# Properties predicted by machine learning for possibly hypothetical materials (not first-principles results)

1. GdTiGe (space group I4/mmm): ML-DFT-r2SCAN figure of merit ρλ along the optimal transport axis 24 ×10⁻¹⁶ Ω m²
2. CaO2 (space group C2/c): ML-r2SCAN shifted to the HSE06 gap E_onset (direct absorption, α = 10/μm) 6.2 eV
3. P6_3/mmc ruthenium(0001) on an I4/mcm Ir3Si(101) substrate: ML-r2SCAN+rVV10 contact potential difference Φ(film) − Φ(substrate) -0.2 eV
4. Al1 Ta1 Zn2 (space group P4/mmm): ML-DFT-r2SCAN imaginary part of the interband dielectric function at 1 eV 12
5. Ba2Zn3Ge2 (space group C2/m): ML-DFT-r2SCAN universal anisotropy index A^U 1.1
6. Bi1 F1 O4 Te1 (space group C2/m): ML-r2SCAN shifted to the HSE06 gap+SOC birefringence Δn at 589 nm 0.07
7. O6 Si1 Y2 Zn1 (space group P2/c): ML-DFT-r2SCAN cohesive energy 6.4 eV/atom
8. Cu5 In1 Ti3 Zn1 (space group F-43m): ML-DFT-r2SCAN color coordinate L* 72
9. Pnma GdGaO3(001) on Ia-3 Pr2O3(110), fit 2: ML-r2SCAN+rVV10 shortest nearest-neighbour distance across the interface 2.1 Å
10. TiTaB2 (space group Pmc21): ML-DFT-PBEsol density of states at the Fermi energy 0.36 per eV per atom
11. Al3 Cu1 Ga6 Hf7 Ti1 (space group P4/mbm): ML-DFT-r2SCAN ρλ product along the least favorable axis 47 ×10⁻¹⁶ Ω m²
12. As1 Ca1 Si1 (space group Cmcm): ML-r2SCAN+rVV10 quasi-static Q_LSPR (−ε1/ε2) at 633 nm 0.1
13. Bi2 Cl7 K1 (space group Pmc2_1): ML-r2SCAN+SOC conduction-band spin splitting Δc 65 meV
14. Al17 Au3 La5 (space group I4mm): ML-DFT-r2SCAN Fermi velocity vF (rms) 4.4 ×10⁵ m/s
15. Pt6 Sc1 Ta1 (space group P4/mmm): ML-DFT-r2SCAN elastic modulus 305 GPa
16. Cu3Au(111) on ZrO2(111) (baddeleyite structure): ML-r2SCAN+rVV10 interfacial separation 1.9 Å
17. Co1 Cu1 Mg11 (space group C2/m): ML-DFT-r2SCAN Fermi velocity vF (rms) 6.1 ×10⁵ m/s
18. Ge2 P6 Pt24 Si1 (space group P2/m): ML-DFT-r2SCAN elastic stiffness C13 180 GPa
19. Ba2Bi2O2Se3 (space group C2/m), at 300 K: ML-DFT-r2SCAN lattice contribution to the thermal conductivity 1.5 W m⁻¹ K⁻¹
20. Cs3 Nb1 O2 S2 (space group Imm2): ML-r2SCAN+SOC r2SCAN gap with SOC 3.5 eV
21. P-3m1 NiTe2(0001) on I41md NbP(001): ML-r2SCAN+rVV10 shortest nearest-neighbour distance across the interface 2.8 Å
22. As3 B6 O13 Ta1 (space group P2): ML-DFT-r2SCAN universal anisotropy index A^U 4
23. Al4 Ca2 Ni1 Pd3 (space group P-4m2): ML-DFT-r2SCAN average interband ε₂ between 800 and 2500 nm 43
24. Ba3 Ga1 La1 O6 (space group R-3c): ML-r2SCAN+SOC r2SCAN gap with SOC 3.8 eV
25. Ga1 S2 Sn2 (space group Cmcm): ML-DFT-r2SCAN elastic stiffness C11 65 GPa
26. Al2 Nb1 Ti5 (space group I4/mmm): ML-DFT-r2SCAN Debye temperature θD 451 K
27. Au7 Ga2 Mn1 (space group I4/mmm): ML-DFT-r2SCAN universal anisotropy index A^U 1.7
28. As1 Ca2 P1 Zn1 (space group Cmc2_1), evaluated at temperature T = 300 K: ML-r2SCAN+rVV10 lattice thermal conductivity along the c axis 2.3 W m⁻¹ K⁻¹
29. Bi1 Mn2 Sc1 Te12 (space group P1): ML-r2SCAN+rVV10 imaginary part of the interband dielectric function at 0.75 eV 26
30. Ba2LuOsO6 (space group P21/c): ML-r2SCAN+U ΘCW -209 K
31. Au1 Cu1 Ta1 Ti1 (space group P4mm): ML-DFT-r2SCAN lowest Drude plasma frequency 2.2 eV
32. Cu6 In1 Si1 (space group P4/mmm): ML-DFT-r2SCAN d(log moment)/d(log volume) 1.4